ML-r2SCAN+rVV10 gives MgTi$_{18}$Cu$_{3}$Sb$_{2}$ in No. 2 a shear modulus of 53 GPa.